| Crystal | Space group | System | Method | Result |
|---|---|---|---|---|
| monoclinic antimony(V) sulfide (Sb2S5) | C2/c, no. 15 | at 300 kelvin | ML-r2SCAN+rVV10 | isotopically pure lattice thermal conductivity 1.11 W/(m K) |
| YCuW2S8 | P2/c | at 300 K | ML-DFT (r2SCAN) | isotopically pure lattice thermal conductivity 1.55 W/(m K) |
| rhombohedral HgGa4P4S | R3m, no. 160 | at 300 kelvin | ML-r2SCAN+rVV10 | isotopically pure lattice thermal conductivity 7.0 W/(m K) |
| GeB2C2 | Pnnm | at 300 K | ML-DFT (r2SCAN) | isotopically pure lattice thermal conductivity 68 W/(m K) |
| monoclinic YScAg2Se2O2 | C2, no. 5 | at 300 kelvin | ML-DFT (r2SCAN) | isotopically pure lattice thermal conductivity 1.03 W/(m K) |
| hexagonal Ca3CuAsSe2 | P63/mmc, no. 194 | at 300 kelvin | ML-r2SCAN+rVV10 | isotopically pure lattice thermal conductivity 4.9 W/(m K) |
| triclinic LuBr2Cl | P-1, no. 2 | - | ML-r2SCAN+rVV10 | mean lattice thermal conductivity with one isotope of each element at 300 K by the Boltzmann equation in r2SCAN 1.06 W/(m K) |
| CaTh2RuAs3Te | C2 | temperature: 300 | ML-DFT (r2SCAN) | mean lattice thermal conductivity with one isotope of each element at 300 K by the Boltzmann equation in r2SCAN 1.92 W/(m K) |
| monoclinic BiI2Cl | C2/m, no. 12 | at 300 kelvin | ML-r2SCAN+rVV10 | isotopically pure lattice thermal conductivity 0.60 W/(m K) |
| FrNaFe2Cl8 | P42bc | at 300 K | ML-r2SCAN+U | isotopically pure lattice thermal conductivity 0.40 W/(m K) |
| rhombohedral LaCdPO | R-3m, no. 166 | - | ML-DFT (r2SCAN) | mean lattice thermal conductivity with one isotope of each element at 300 K by the Boltzmann equation in r2SCAN 5.6 W/(m K) |
| CaSO3 | Pnma | - | ML-DFT (r2SCAN) | mean lattice thermal conductivity with one isotope of each element at 300 K by the Boltzmann equation in r2SCAN 3.5 W/(m K) |
| triclinic C12H6N2S3 | P-1, no. 2 | at 300 kelvin | ML-DFT (r2SCAN) | isotopically pure lattice thermal conductivity 1.86 W/(m K) |
| rhombohedral dysprosium yttrium oxide DyYO3 | R-3, no. 148 | temperature: 300 | ML-DFT (r2SCAN) | mean lattice thermal conductivity with one isotope of each element at 300 K by the Boltzmann equation in r2SCAN 11.1 W/(m K) |
| Zn2SnSiN4 | P1 | - | ML-DFT (r2SCAN) | mean lattice thermal conductivity with one isotope of each element at 300 K by the Boltzmann equation in r2SCAN 37 W/(m K) |
| orthorhombic Cs10Li3Nb2Tc2O16F5 | Pnma, no. 62 | at 300 kelvin | ML-r2SCAN+rVV10 | isotopically pure lattice thermal conductivity 0.49 W/(m K) |
| monoclinic manganese palladium fluoride Mn2PdF6 | Cm, no. 8 | at 300 kelvin | ML-DFT (r2SCAN) | isotopically pure lattice thermal conductivity 2.67 W/(m K) |
| tetragonal thorium vanadium oxide ThV4O12 | I41/acd, no. 142 | - | ML-DFT (r2SCAN) | mean lattice thermal conductivity with one isotope of each element at 300 K by the Boltzmann equation in r2SCAN 1.37 W/(m K) |
| Tl2Pb(SeO4)2 | R-3m | at 300 K | ML-DFT (r2SCAN) | isotopically pure lattice thermal conductivity 0.57 W/(m K) |
| trigonal AsTeAt | P3m1, no. 156 | - | ML-DFT (r2SCAN) | mean lattice thermal conductivity with one isotope of each element at 300 K by the Boltzmann equation in r2SCAN 1.63 W/(m K) |
| monoclinic Zn2O(SeO4) | C2/m, no. 12 | at 300 kelvin | ML-r2SCAN+U | isotopically pure lattice thermal conductivity 1.51 W/(m K) |
| monoclinic chromium tin selenide Cr2SnSe5 | C2/m, no. 12 | at 300 kelvin | ML-r2SCAN+rVV10 | isotopically pure lattice thermal conductivity 6.0 W/(m K) |
| RbAgMgBr2Cl2 | Pmc21 | - | ML-DFT (r2SCAN) | mean lattice thermal conductivity with one isotope of each element at 300 K by the Boltzmann equation in r2SCAN 0.46 W/(m K) |
| Ga2Cu3Sn4P4O24 | Cm | at 300 K | ML-DFT (r2SCAN) | isotopically pure lattice thermal conductivity 2.57 W/(m K) |
| rhombohedral K2LiNd3Zn3Te9 | R3m, no. 160 | - | ML-r2SCAN+rVV10 | mean lattice thermal conductivity with one isotope of each element at 300 K by the Boltzmann equation in r2SCAN 0.78 W/(m K) |
| Mg13HgSe7S7 | R-3 | - | ML-r2SCAN+rVV10 | mean lattice thermal conductivity with one isotope of each element at 300 K by the Boltzmann equation in r2SCAN 2.56 W/(m K) |
| monoclinic Mg8Fe5Sb9O28 | P21, no. 4 | at 300 kelvin | ML-r2SCAN+U | isotopically pure lattice thermal conductivity 3.5 W/(m K) |
| monoclinic CuScSeS | C2/c, no. 15 | - | ML-r2SCAN+rVV10 | mean lattice thermal conductivity with one isotope of each element at 300 K by the Boltzmann equation in r2SCAN 3.08 W/(m K) |
| Ni(SO4)2 | C2/m | at 300 K | ML-r2SCAN+U+rVV10 | isotopically pure lattice thermal conductivity 4.5 W/(m K) |
| orthorhombic scandium gallium sulfide Sc3GaS6 | Cmc21, no. 36 | temperature: 300 | ML-DFT (r2SCAN) | mean lattice thermal conductivity with one isotope of each element at 300 K by the Boltzmann equation in r2SCAN 2.84 W/(m K) |
| tetragonal Al17BAs7P11 | P-4m2, no. 115 | temperature: 300 | ML-DFT (r2SCAN) | mean lattice thermal conductivity with one isotope of each element at 300 K by the Boltzmann equation in r2SCAN 50 W/(m K) |
| Be3SiP2Po2 | P-4m2 | temperature: 300 | ML-r2SCAN+rVV10 | mean lattice thermal conductivity with one isotope of each element at 300 K by the Boltzmann equation in r2SCAN 46 W/(m K) |